Values estimated by a neural network for known or invented materials (not first-principles results):

We ran ML-r2SCAN on CsTlSe [C2/m] and found that its density is 5.65 g/cm³.
We ran ML-r2SCAN on ScPd4Ag3 [R-3m] and found that its density is 10.2 g/cm³.
We ran ML-r2SCAN on Mg3TiNbCrN7 [Cmc21] and found that its density is 4.03 g/cm³.
We ran ML-r2SCAN on Sc3Ni4 [Immm] and found that its density is 5.72 g/cm³.
We ran ML-r2SCAN on RbReO4 [I41/amd] and found that its density is 4.50 g/cm³.
We ran ML-r2SCAN on CaIr2SiSc [Cmcm] and found that its density is 8.94 g/cm³.
We ran ML-r2SCAN on VNiIr2 [P4/mmm] and found that its density is 16.0 g/cm³.
We ran ML-r2SCAN on PbHfO4 [I41/a] and found that its density is 10.5 g/cm³.
When VWRhPt [Pmmm] is calculated with ML-r2SCAN, the density is 15.5 g/cm³.
We ran ML-r²SCAN+rVV10 on Sc3Ag2Al [P-3m1] and found that its density is 5.28 g/cm³.
We ran ML-r²SCAN+rVV10 on Cu4PbO4 [C2/m] and found that its density is 7.05 g/cm³.
When Ni3GeO6 [Pbcm] is calculated with ML-r²SCAN+U+rVV10, the density is 5.82 g/cm³.
When Li3RhF6 [R-3] is calculated with ML-r2SCAN, the density is 3.79 g/cm³.
When Mg2ZrSc [P4/mmm] is calculated with ML-r2SCAN, the density is 3.42 g/cm³.
We ran ML-r2SCAN on Sn2NSe4 [I-42m] and found that its density is 4.78 g/cm³.
We ran ML-r2SCAN on MgMn2WSb6 [P-1] and found that its density is 7.28 g/cm³.